Surrogate-model predictions

We ran surrogate r2SCAN+rVV10 on Pm-3n Nb3Au(100) on Cmcm CrB(010) and found that its work of interfacial separation is 4.66 J/m².